Q: What does ML-r2SCAN give for Y$_{4}$Mg$_{8}$In$_{3}$Ge$_{12}$Pt$_{3}$ (space group R3m)?
A: The cohesive energy with spin-orbit coupling is 3.8 eV/atom.

Task: estimate the ML-r2SCAN result for Sn$_{2}$Au$_{3}$Sb (space group Cmmm).
Answer: cohesive energy with spin-orbit coupling 3.2 eV/atom

Q: What does ML-r2SCAN give for Zr$_{2}$MnPt$_{3}$Al$_{4}$ (space group P-4m2)?
A: The cohesive energy with spin-orbit coupling is 5.4 eV/atom.

Task: estimate the ML-r2SCAN result for MgAl$_{2}$TeS$_{6}$ (space group C2/c).
Answer: cohesive energy with spin-orbit coupling 3.8 eV/atom

Q: What does ML-r2SCAN give for ZnEuPb$_{2}$O$_{6}$ (space group Cmmm)?
A: The cohesive energy with spin-orbit coupling is 4.1 eV/atom.

Q: What does ML-r2SCAN give for Sr$_{2}$As$_{4}$Pt$_{3}$Rh (space group P2$_{1}$/c)?
A: The cohesive energy with spin-orbit coupling is 4.4 eV/atom.

Q: What does ML-r2SCAN give for GaIr2O6 (space group P321)?
A: The cohesive energy with spin-orbit coupling is 4.8 eV/atom.

Q: What does ML-r2SCAN give for Hf6Ir2Pt3Rh (space group Pmn21)?
A: The cohesive energy with spin-orbit coupling is 6.9 eV/atom.

Task: estimate the ML-r2SCAN result for Na$_{2}$GdAgCl$_{3}$F$_{3}$ (space group C2/c).
Answer: cohesive energy with spin-orbit coupling 4.2 eV/atom

Q: What does ML-r2SCAN give for Pt12Nb3Bi (space group C2/m)?
A: The cohesive energy with spin-orbit coupling is 5.7 eV/atom.

Q: What does ML-r2SCAN give for NaAgHf$_{2}$O$_{5}$ (space group Cmcm)?
A: The cohesive energy with spin-orbit coupling is 6.1 eV/atom.

Task: estimate the ML-r2SCAN result for BaCuAu$_{8}$ (space group Imma).
Answer: cohesive energy with spin-orbit coupling 3.7 eV/atom

Q: What does ML-r2SCAN give for Ba3SrYO6 (space group Pm)?
A: The cohesive energy with spin-orbit coupling is 5.5 eV/atom.

Q: What does ML-r2SCAN give for Y2TiRh4P3 (space group P-4m2)?
A: The cohesive energy with spin-orbit coupling is 5.6 eV/atom.

Task: estimate the ML-r2SCAN result for RhGa$_{12}$Pt$_{3}$ (space group P4/mmm).
Answer: cohesive energy with spin-orbit coupling 3.8 eV/atom

Q: What does ML-r2SCAN give for Co$_{4}$GaSbC$_{2}$ (space group P-6m2)?
A: The cohesive energy with spin-orbit coupling is 4.7 eV/atom.

Q: What does ML-r2SCAN give for NiRuCl6 (space group C2/m)?
A: The cohesive energy with spin-orbit coupling is 3.1 eV/atom.

Task: estimate the ML-r2SCAN result for Mg$_{2}$TaPd$_{8}$ (space group C2/m).
Answer: cohesive energy with spin-orbit coupling 4.5 eV/atom

Task: estimate the ML-r2SCAN+rVV10 result for FrSnI3 (space group Pm-3m).
Answer: cohesive energy with spin-orbit coupling 2.5 eV/atom

Q: What does ML-r2SCAN+rVV10 give for Cu$_{2}$Pt$_{4}$Se$_{3}$S$_{8}$ (space group P2$_{1}$)?
A: The cohesive energy with spin-orbit coupling is 4.1 eV/atom.

Task: estimate the ML-r2SCAN result for Ru$_{2}$TaSn (space group I4/mmm).
Answer: cohesive energy with spin-orbit coupling 6.1 eV/atom

Task: estimate the ML-r2SCAN result for Mg15Nb2Ga2Ag5 (space group I4/mmm).
Answer: cohesive energy with spin-orbit coupling 2.5 eV/atom

Q: What does ML-r2SCAN give for Ti28Nb2NiW (space group Fm-3m)?
A: The cohesive energy with spin-orbit coupling is 4.8 eV/atom.

Task: estimate the ML-r2SCAN result for LaAu$_{2}$ZnGe (space group I-4m2).
Answer: cohesive energy with spin-orbit coupling 3.9 eV/atom